compound & symmetry & theory & shear modulus [GPa] \\
\hline
MnBiS₂I & C2/m, #12 & ML-r2SCAN+rVV10 & 23.1 \\
AgMnAs2O7 & C2 & ML-r2SCAN+U & 34.4 \\